Estimates from a network trained on simulations for real and hypothetical materials:

At the ML-r2SCAN level, Au₃NiSr₂Sb₄ (P4̄m2) shows a L* value of 74.